Formula	Symmetry	Functional	Result
C26H34F2O4	No. 6	ML-r2SCAN+rVV10	hole effective mass 9.6 m₀
Mg2Ir3Ge5 (100) surface	No. 217	ML-r2SCAN	workfunction 4.33 eV